Output of a DFT surrogate for materials that may not exist

- cubic HfS2 [Fd-3m, #227], Nb_{Hf} defect: ML-DFT-HSE06 (remark: further charges may be stable) (+1/0) defect level above the top of the valence band 1.04 eV
- monolayer WSe2 on Ag(100): ML-r²SCAN+rVV10 with HSE06 band edges (remark: this method failed a lab check) Schottky barrier height for electrons 0.59 eV
- orthorhombic RbNiBIO2F5 [Pbca, #61]: ML-DFT-r2SCAN formation energy per atom -2.17 eV per atom
- Hf solute in Al at 550 K: ML-DFT-r2SCAN free energy of solute segregation to grain boundaries -0.33 eV
- amorphous SiO2/HfO2 stack with an oxide layer whose cations are 75% germanium and 25% zirconium: ML-DFT-r2SCAN (remark: a learned potential made the glass; this method failed a lab check; the HfO2 is largely crystalline) ΔVth -0.076 V
- orthorhombic NaAl2ZnOF7 [C222, #21]: ML-DFT-r2SCAN shear modulus μ 43.8 GPa
- SrCa2I6 [R-3m]: ML-r²SCAN+rVV10 hole effective mass mh* 1.21 m_e
- orthorhombic Ta5Mo2Pd2N6 [Amm2, #38]: ML-r²SCAN+rVV10 predicted energy gap 0.00 eV
- tetragonal Ga6Se [P4/mmm, #123]: ML-DFT-r2SCAN shear modulus μ 19.0 GPa
- triclinic Cs4TiO4 [P-1, #2], v_{Cs}[0] defect, Cs-rich limit: ML-r²SCAN+rVV10 defect formation energy 3.08 eV
- hexagonal GaN(10-10)/tetragonal K2HgO2(001): ML-r²SCAN+rVV10 with HSE06 band edges hole barrier from GaN into K2HgO2 1.24 eV
- tetragonal MgNi2Ga2(310) [P4/mbm, #127]: ML-DFT-r2SCAN work function Φ 4.27 eV
- trigonal LaTiVO6 [P3, #143]: ML-DFT-r2SCAN hole effective mass mh* 2.90 m_e
- R-3m Sb2Te3(0001) on P21/c Ba3As14(011): ML-r²SCAN+rVV10 with HSE06 band edges hole barrier from Sb2Te3 into Ba3As14 0.55 eV
- Zr(0001) deposited on AlF3(01−12) (rhombohedral trifluoride structure): ML-r²SCAN+rVV10 with HSE06 band edges Schottky barrier height for electrons 2.73 eV
- orthorhombic Co5Ir3 [Cmmm, #65]: ML-DFT-r2SCAN predicted energy gap 0.00 eV
- monoclinic Co4IrS8(100) [C2/m, #12]: ML-RPBE RPBE adsorption energy of H -0.32 eV
- Ba2Y(BO3)2Br [P21/m]: ML-DD-r²SCANH with spin-orbit coupling predicted energy gap 7.42 eV
- MgTlInPdO6 [R3]: ML-DFT-HSE06 predicted energy gap 2.46 eV
- Lu4HfSi2O12 [C2/m]: ML-DFT-HSE06 predicted energy gap 5.95 eV
- PdScInU3 [Cmcm]: ML-DFT-HSE06 predicted energy gap 0.00 eV
- Al7Cu3SbIr2 [P1], (100) surface: ML-r²SCAN+rVV10 γ_surf 1.35 J/m2
- orthorhombic SrLi9H29Ru4 [Pmmm, #47]: ML-DFT-r2SCAN formation energy per atom -0.37 eV per atom
- monoclinic ScSn7Pd32Rh8Au16(021) [C2/m, #12]: ML-DFT-PBEsol γ_surf 1.55 J/m2